Surrogate-model predictions

[ML-estimated HSE06] zinc-blende SiGe in F-43m, Au-on-Ge substitution directly beside Na at a site normally held by Ge, an ordered alloy: binding energy in the neutral charge state = 1.08 eV
[ML-estimated HSE06] zircon, ZrSiO4, complex of a C atom occupying an O site and a Be interstitial: neutral complex dissociation energy = 5.88 eV
[surrogate HSE06] alpha-GaN, Ni at a site normally held by Ga directly beside a single Sb atom replacing Ga: binding energy when E_F lies at the conduction band's bottom = 0.83 eV
[surrogate HSE06] 4H-SiC in P63mc, substitutional beryllium on the silicon sublattice next to a Pd_C substitution: charge-neutral pair binding energy = 4.21 eV
[estimated HSE06] wurtzite ZnO, substitutional carbon on the oxygen sublattice paired with a fluorine atom occupying an oxygen site: binding energy of the +5 complex = -1.47 eV
[ML-HSE06] hexagonal BN, substitutional Si on the B sublattice next to a C interstitial: association energy for Si_B(0) + C_i(-1) → Si_B–C_i(-1) = 3.15 eV
[ML-HSE06] rutile GeO2 in P42/mnm, missing O atom beside Te at an O site: binding energy, neutral complex from neutral partners = 1.13 eV
[ML-HSE06] diamond cubic Si in Fd-3m, Mg substituting for Si paired with a Fe interstitial: binding energy for E_F pinned at the conduction band's bottom = 0.91 eV
[surrogate HSE06] monoclinic ZrO2, complex of a Mo_Zr substitution and interstitial Fe: association energy for Mo_Zr(+1) + Fe_i(+1) → Mo_Zr–Fe_i(+2) = 0.08 eV
[ML-HSE06] HfZrO4 in Pc, Be_Zr-Ca_Hf pair, an ordered alloy: complex binding energy, Be_Zr(+1) + Ca_Hf(0) → Be_Zr–Ca_Hf(+1) = 1.68 eV
[surrogate HSE06] wurtzite AlN, As_N-Na_Al complex: fixed-charge binding energy for As_N(+2) + Na_Al(0) → As_N–Na_Al(+2) = 4 eV
[ML-estimated HSE06] diamond-cubic Ge in Fd-3m, N interstitial beside S replacing a Ge atom: binding energy at E_F = the valence band's top = 0.95 eV
[ML-predicted HSE06] alpha-Al2O3 in R-3c, first-neighbour pair formed by one B atom in place of a host Al atom and substitutional Mo on the Al site: fixed-charge binding energy for B_Al(0) + Mo_Al(+3) → B_Al–Mo_Al(+3) = 0.78 eV
[surrogate HSE06] C in Fd-3m, P_C-Se_C pair: binding energy of the pair in charge state +2 = -2.06 eV
[surrogate HSE06] monoclinic Ga2O3, nearest-neighbour configuration of an extra Cu atom between lattice sites and the Be_Ga substitutional defect: fixed-charge binding energy for Be_Ga(0) + Cu_i(+2) → Be_Ga–Cu_i(+2) = 1 eV
[ML-predicted HSE06] cuprite Cu2O, 1NN complex of Be at a site normally held by Cu with a single Ta atom replacing Cu: binding energy of the pair in charge state +3 = -0.68 eV